Task: estimate the ML-DFT-r2SCAN result for a Sc3Ir/a-ZrO2 stack, with 4.5 O/nm² at the interface (remark: a learned potential made the glass; this method failed a lab check).
Answer: metal gate effective work function 3.5 eV

Q: What does ML-DFT-r2SCAN give for triclinic Ba3Fe4Co2S9 (P-1)?
A: The clamped-ion permittivity ε∞ computed with the r2SCAN functional is 8.